Surrogate-model predictions

{"compound": "HfZrO4 (HZO)", "space_group": "Pc", "system": "Li_Zr–H_i center, alloy in an ordered configuration", "method": "estimated HSE06 hybrid DFT", "remark": "shallow levels aren't counted", "(0/2−) level relative to the valence band maximum [eV]": 1.45}